Li4Cd2Sn2Te2Se3S3 (space group Cm), calculated at 300 K by ML-r2SCAN+rVV10 → isotopically pure lattice thermal conductivity 3.24 W/(m K)
Na5Ce3SiS9 (space group P1), sulfur-on-sodium antisite by ML-HSE06 (remark: further charges may be stable) → transition level above valence band (+1/0) 0.68 eV
In0.25Ga0.75P0.9375Sb0.0625/Ga0.0625Al0.9375As interface, strained to GaAs (001) by ML-HSE06 + spin-orbit coupling (remark: this method failed a lab check) → electron barrier from the first layer into the second -0.10 eV
Sr5Mg5Te2Se3S5 (space group P63mc) by ML-r²SCAN → static dielectric constant 11.0
Mg3W2O8 (space group C2/m) by ML-r²SCAN → bulk modulus 139 GPa
ZrNbVZn (space group P4mm) by ML-r²SCAN → estimated band gap 0.00 eV
SrSnF4 homobilayer by ML-r2SCAN+rVV10 (remark: this method failed a lab check) → work of separation 0.334 J/m²
CaRuBO5(100) (space group C2/c) by ML-r²SCAN → surface energy 0.81 J/m²